Output of a DFT surrogate for materials that may not exist (not first-principles results)

When the lithium copper uranium sulfide Li2Cu2US4 (C2/m) is calculated with ML-r²SCAN, the effective mass of a hole (m*_h) is 1.6 m0.

When C9H10ClSO (Cc) is calculated with ML-r2SCAN+rVV10, the effective mass of a hole (m*_h) is 9 m0.

We ran ML-r²SCAN on MgK2Cl3F (Immm) and found that its effective mass of a hole (m*_h) is 2.8 m0.

We ran ML-r2SCAN+rVV10 on the potassium nickel fluoride KNiF5 (Pna21) and found that its effective mass of a hole (m*_h) is 12 m0.

We ran ML-r2SCAN+rVV10 on Th2H3CoN4 (P21/c) and found that its effective mass of a hole (m*_h) is 1.8 m0.

When ReNiO4Br (C2/m) is calculated with ML-r²SCAN, the effective mass of a hole (m*_h) is 4 m0.

We ran ML-r2SCAN+rVV10 on K2MgSnBr6 (R3) and found that its effective mass of a hole (m*_h) is 1.8 m0.

We ran ML-r2SCAN+rVV10 on HfGeS4 (P-1) and found that its effective mass of a hole (m*_h) is 1.3 m0.